These calculated values have been blurred a little, so none is exact

approximate r2SCAN run on GaSb in F-43m, Mn(i)^+2, zinc-blende, unpaired electrons: 5 finished: long-range migration barrier (in all three dimensions) = 0.77 eV
approximate r²SCAN run on Ge, vanadium interstitial migration, 1+ charge state, unpaired electrons: 4 finished: migration barrier for 3D diffusion = 0.28 eV
approximate HSE06 run on CaF2, interstitial Cu atom with charge +2, fluorite-type, unpaired electrons: 1 finished: long-range migration barrier (in all three dimensions) = 2.25 eV
approximate r2SCAN run on LaAlO3 in R-3c, F_O-V_O pair carrying total charge +1, rhombohedral (remark: At the highest saddle the closed shell isn't the lowest electronic state) finished: energy barrier for diffusion (excluding formation) (in all three dimensions) = 3.18 eV